Compound & Symmetry & Case & Functional & Remark & Result \\
\hline
Ru & P63/mmc & Ru migration by the interstitial mechanism, path: the easiest & ML-r²SCAN on a learned potential's paths & - & diffusion barrier 0.45 eV \\
ZrTa8InBi6O32 & P2 & - & ML-r²SCAN+U & - & mh 10.5 m_0 \\
NaTmGe & Pnma & Ge migration by the interstitial mechanism, path: the easiest & ML-HSE06 on a learned potential's paths & - & diffusion barrier 0.87 eV \\
cubic K2O(111)/orthorhombic AlInN2(110) [wurtzite (10-10)] & - & - & ML-r²SCAN+rVV10 with HSE06 band edges & - & valence-band offset (K2O minus AlInN2) 0.46 eV \\
orthorhombic LuCoGa & Pnma & - & ML-r²SCAN+rVV10, from the Fermi surface & - & average Drude plasma frequency 2.26 eV \\
Sb(01-12) contact to ML GeS & - & - & ML-r²SCAN+rVV10 & - & unrelaxed work of separation W_sep 0.40 J/m2 \\
tetragonal MgCdCu6Sb2S10(110) slab & I4mm & - & ML-r²SCAN+rVV10 & - & workfunction 5.35 eV \\
BaZr0.25Ge0.75O3/PbHf0.25Ti0.75O3 heterojunction, (001) orientation, at the in-plane lattice constant of NdGaO3 & - & - & an ML model of a dielectric-dependent hybrid+SOC & this method failed a lab check & conduction-band offset (PbHf0.25Ti0.75O3 minus BaZr0.25Ge0.75O3) -0.47 eV \\